Machine-learning estimates, not calculations

At the ML-r²SCAN+rVV10 level, SrMg(100) on a Mo5Si3(101) substrate shows a work of separation per unit area of 2.4 J/m2.